{"compound": "FeMo2O6", "space_group": "P3", "method": "ML-r2SCAN+U", "c-axis hole mass mh,c [m0]": 5.2}
{"compound": "AuLaBaTeSe₂", "space_group": "P2₁", "method": "ML-r2SCAN+rVV10", "c-axis hole mass mh,c [m0]": 1.17}
{"compound": "BiSrRbO₄", "space_group": "I4mm", "method": "ML-r²SCAN", "c-axis hole mass mh,c [m0]": 5.7}
{"compound": "Rb₃KS₂", "space_group": "Pmc2₁", "method": "ML-r2SCAN+rVV10", "c-axis hole mass mh,c [m0]": 3.4}
{"compound": "Ga₂BaAs₂", "space_group": "Pnma", "method": "ML-r2SCAN+rVV10", "c-axis hole mass mh,c [m0]": 0.50}
{"compound": "SnBaNa₂Br₆", "space_group": "R3", "method": "ML-r2SCAN+rVV10", "c-axis hole mass mh,c [m0]": 5.5}
{"compound": "Ga₂AgLiTe₄", "space_group": "I4̄", "method": "ML-r2SCAN+rVV10", "c-axis hole mass mh,c [m0]": 0.40}
{"compound": "Rb5Pb2I4Br5", "space_group": "P21", "method": "ML-r2SCAN+rVV10", "c-axis hole mass mh,c [m0]": 1.58}
{"compound": "C₆H₁₀N₈O₈Cd₃", "space_group": "P2₁/c", "method": "ML-r2SCAN+rVV10", "c-axis hole mass mh,c [m0]": 3.7}
{"compound": "BiTlNaCs", "space_group": "R3m", "method": "ML-r2SCAN+rVV10", "c-axis hole mass mh,c [m0]": 0.89}
{"compound": "Y2HfO5", "space_group": "Cmcm", "method": "ML-r²SCAN", "c-axis hole mass mh,c [m0]": 1.46}
{"compound": "PtZnSr₃O₆", "space_group": "R3̄c", "method": "ML-r²SCAN", "c-axis hole mass mh,c [m0]": 1.35}
{"compound": "AuK₂F₅", "space_group": "P4/mmm", "method": "ML-r²SCAN", "c-axis hole mass mh,c [m0]": 1.01}
{"compound": "YNaRb₂Cl₆", "space_group": "P2₁/c", "method": "ML-r2SCAN+rVV10", "c-axis hole mass mh,c [m0]": 7.4}
{"compound": "LaBiTeSe", "space_group": "R3m", "method": "ML-r2SCAN+rVV10", "c-axis hole mass mh,c [m0]": 0.66}
{"compound": "BaLaAl3Se7", "space_group": "P4/mbm", "method": "ML-r2SCAN+rVV10", "c-axis hole mass mh,c [m0]": 1.28}